Machine-learning estimates, not calculations

We ran ML-predicted HSE06 on Fe_i migration in rutile titanium dioxide (q = +2) and found that its migration barrier is 1.25 eV.
When Se migration by the vacancy mechanism in Ni [Fm-3m] (fcc, on Ni's site, paired with a vacancy of Ni) is calculated with ML-r2SCAN, the migration barrier is 1.25 eV.